ML-r2SCAN+rVV10 gives RbLaTeS (R3m) a hole mass of 0.99 m_e.
ML-r2SCAN+rVV10 gives δ-TaNi3(010) deposited on tetragonal Li2CN2(101) (remark: this method failed a lab check) a work of separation of 1.35 J/m².
ML-HSE06 gives Ca3Ga2Pt4 (C2/c) an estimated band gap of 0.00 eV.
ML-r2SCAN+rVV10 gives a-In2O3-GeO2-Ga2O3 (34.4 mol% In2O3 and 18.3 mol% Ga2O3, balance GeO2) (remark: a learned potential made the glass) a Young's modulus of 98 GPa.